Estimates from a network trained on simulations (not calculations)

At the ML-r²SCAN with HSE06 band edges level, Al on Si's site in Ca5Si2N6 in C2/m (in the growth that favours it most) (remark: further charges may be stable) shows a formation energy (EF = Eg/2) of -0.07 eV. At the ML-r2SCAN level, monoclinic La₆Ga₂O in P2₁/c shows a predicted Eg of 0.00 eV. According to ML-r2SCAN, TiPdGe on c-BN(110) has a γ_int of 3.22 J/m2. According to an ML model of a dielectric-dependent hybrid with spin–orbit coupling, a β-Al₂O₃/β-(Al₀.₇₅Ga₀.₂₅)₂O₃ heterostructure on β-Al₀.₇₅Ga₁.₂₅O₃(2̄01) (remark: this method failed a lab check) has a conduction band step from β-Al₂O₃ to β-Al₁.₅Ga₀.₅O₃ of -0.48 eV. According to ML-r²SCAN+rVV10 with HSE06 band edges, a RuAl(110) coating on ScN(001) (rock salt type) has an n-SBH of -0.18 eV. According to ML-r²SCAN+rVV10, glassy SnO₂-doped SiO₂ (7 mol% SnO₂) (remark: a learned potential made the glass) has a modulus of elasticity of 67 GPa. At the ML-r²SCAN and r²SCAN+rVV10 level, monoclinic K₂SrUSe₄ in P2/m shows an electronic contribution to the dielectric constant of 4.90. At the ML-r²SCAN+rVV10 level, triclinic RbAlAs₂O₇ in P1̄ shows a modulus of rigidity of 42.5 GPa. At the ML-r2SCAN level, orthorhombic BaPd₆In₆ in Immm shows an intraband plasma frequency of 3.94 eV. At the ML-r2SCAN level, tetragonal YMnNiSi₂ in I4̄m2 shows a formation energy from the elements of -0.76 eV atom⁻¹. According to ML-r2SCAN, triclinic SrNiZn₂(NH₂)₃F₅ in P1 has a formation energy from the elements of -1.48 eV atom⁻¹. At the ML-r²SCAN with HSE06 band edges level, an O vacancy in tetragonal SrCu₂O₂ in I4₁/amd (at the chemical potential limit most favorable to the defect) (remark: further charges may be stable) shows a formation energy (EF = Eg/2) of 2.59 eV. According to ML-HSE06, hexagonal DyY₂Gd₃O₉ in P6₃cm (remark: 4f levels left out) has a predicted Eg of 4.86 eV. At the ML-r2SCAN level, Gd2UO6 in P-3m1 (remark: without LO-TO splitting) shows a highest Γ-point phonon frequency of 656 cm^-1. According to ML-HSE06, langasite-type Ba₃Zn₃(TeO₆)(PO₄)₂ has a predicted Eg of 5.03 eV. According to ML-r²SCAN+rVV10, glassy Fe₅₂H₄₈ (mass density 1.760 g cm⁻³) (remark: a learned potential made the glass) has a modulus of elasticity of 113 GPa. At the ML-r²SCAN with HSE06 band edges level, Y on the Ba site in monoclinic Ba₂Si₃O₈ in P2₁/c (at the chemical potential limit most favorable to the defect) (remark: further charges may be stable) shows a formation energy (EF = Eg/2) of 0.03 eV. According to ML-r²SCAN+rVV10, glassy GeO₂-SiO₂-ZrO₂ (molar ratio 45:36:19) (remark: a learned potential made the glass) has a per-atom formation energy of -2.50 eV atom⁻¹. According to ML-r²SCAN+rVV10, amorphous In29Se26Zn23Ti22 oxide (remark: a learned potential made the glass) has a per-atom formation energy of -2.00 eV atom⁻¹. At the ML-HSE06 with spin–orbit coupling level, a GaAsP (P fraction 0.125)/In₀.₃₇₅Al₀.₅Ga₀.₁₂₅P heterostructure on GaAs(001) (remark: this method failed a lab check) shows a conduction band step from GaAs₀.₈₇₅P₀.₁₂₅ to In₀.₃₇₅Al₀.₅Ga₀.₁₂₅P of 0.02 eV. According to ML-r²SCAN+rVV10, amorphous Ga26As11Se63 (remark: a learned potential made the glass) has a per-atom formation energy of -0.39 eV atom⁻¹. According to ML-r²SCAN+U, BaSrFe4P8O28 in P-1 has an effective mass of electrons of 43 m0. At the ML-r²SCAN+rVV10 with HSE06 band edges level, P63/mmc Zr(10-10) on I-42d MgSiAs2(110) (remark: this method failed a lab check) shows an n-SBH of 0.56 eV. According to ML-r²SCAN+rVV10 with HSE06 band edges, a Co(0001) coating on YTaO₄(010) (M′-fergusonite type) has an n-SBH of 1.20 eV.